# Neural-network predictions for possibly hypothetical materials (not first-principles results)

At the ML-r2SCAN+rVV10 level, amorphous Y2O3-SrO (molar ratio 35.1:64.9) (remark: a learned potential made the glass) shows a mass density (ρ) of 4.69 g/cm³. At the ML-r2SCAN+rVV10 level, P (010) [Cmce]/MgCu2 (100) [Fd-3m] (remark: this method failed a lab check) shows an ideal work of separation (W_sep) of 1.52 J m-2. According to ML-r2SCAN, Cd9TeSe2O18 in P-3m1, No. 164 has an isotopically pure average lattice thermal conductivity at room temperature (r2SCAN, BTE) of 1.68 W/m-K. According to ML-HSE06, BaHf4N6 in Cmcm, No. 63 has an estimated energy band gap of 1.38 eV. At the ML-r2SCAN with hybrid band edges level, the amorphous Hf0.6Sc0.4O1.8/MoSe2 monolayer interface (remark: a learned potential made the glass; this method failed a lab check) shows a conduction band offset of Hf0.6Sc0.4O1.8 with respect to MoSe2 of 2.12 eV. According to ML-HSE06, a (010)-oriented Cu2BeSiTe2Se2 surface in Fmm2, No. 42 (from the bulk band edges) has an ionization potential of 5.25 eV. At the ML-r2SCAN+rVV10 level, SrIrCl6 in C2/c, No. 15 (at 300 kelvin) shows a phonon thermal conductivity of the isotopically pure crystal of 0.83 W/m-K. According to ML-r2SCAN, Ni12AlB5 in Immm, No. 71 has a bulk modulus K of 245 GPa. According to ML-r2SCAN, Zr6SeS4 in C2/m, No. 12 has a formation energy per atom of -1.52 eV/atom. According to ML-HSE06, Sr4N2HI in R-3m, No. 166 has an estimated energy band gap of 2.93 eV. At the ML-HSE06 level, I_Se in CsAs2Se3 in Pnma, No. 62 (remark: further charges may be stable) shows an acceptor level (0/−) above Ev of 1.43 eV. According to ML-r2SCAN+rVV10, CaAgIn5 in Pn-3m has an estimated energy band gap of 0.00 eV. According to ML-r2SCAN+rVV10, ScVO4 (100) [I4_1/amd]/Cu (100) [Fm-3m], fit 2 (remark: this method failed a lab check) has an ideal work of separation (W_sep) of 1.01 J m-2. According to ML-r2SCANh, Hf6Ge5Te9O40 in Pmn2_1, No. 31 (remark: without LO-TO splitting) has a maximum zone-center phonon frequency (no LO-TO splitting) of 913 cm⁻¹. According to ML-r2SCAN+rVV10, amorphous PbO-Bi2O3-Nb2O5 (molar ratio 57.1:25:17.9) (remark: a learned potential made the glass) has a Young's modulus E of 37.6 GPa. According to ML-r2SCAN+rVV10, amorphous ZrO2-Al2O3-HfO2-Bi2O3 (molar ratio 42.8:19.5:31.4:6.3) (remark: a learned potential made the glass) has a per-atom formation energy of -3.35 eV/atom. According to ML-r2SCAN, TiV4Sn5 in P4/mmm, No. 123 has a G of 59 GPa. At the ML model of a dielectric-dependent hybrid + SOC level, the β-(InxGa1−x)2O3 (x = 0.125)/β-AlInxGa1−xO3 (x = 0.25) interface on a (010) β-Al0.25In0.25Ga1.5O3 substrate (remark: this method failed a lab check) shows a conduction band offset of β-AlIn0.25Ga0.75O3 with respect to β-In0.25Ga1.75O3 of 0.82 eV. At the ML-r2SCAN level, Nb2PtCu in P4/mmm, No. 123 (remark: without LO-TO splitting) shows a maximum zone-center phonon frequency (no LO-TO splitting) of 239 cm⁻¹. According to ML-r2SCAN with HSE06's shift, amorphous Ge57Te25Ga18 (remark: a learned potential made the glass; this method failed a lab check) has an estimated Eg (Tauc) of 0.55 eV. According to ML-r2SCAN, NaLiV8O16 in P2_1/m, No. 11 has an effective hole mass of 7.3 m0. According to ML-r2SCAN, BaNaLiO2 in Cm, No. 8 has an average electron effective mass of 0.73 m0. According to ML-HSE06, Fr3NbF8 in C2/c, No. 15 has an estimated energy band gap of 5.78 eV. According to ML-r2SCAN, Au5Sn on ZnS(110) has an interfacial energy per unit area (γ_int) of 0.58 J m-2.